Q: What does ML-r²SCAN+rVV10 with HSE06 band edges give for the Ti2CCl2–1L bismuth oxyiodide interface (remark: this method failed a lab check)?
A: The barrier height ΦBn is -0.04 eV.